Estimated by a model fitted to DFT

## monoclinic HfO2 (space group P21/c), interstitial Li next to interstitial Na
estimated DFT-HSE06 results
complex binding energy (Li_i (q = +1) + Na_i (q = +1) -> (Li_i-Na_i) (q = +2), positive if bound): -0.07 eV